## NbHfO3F3 in #62
ML-DFT (r2SCAN) results
magnetization M: 0.000 μB/atom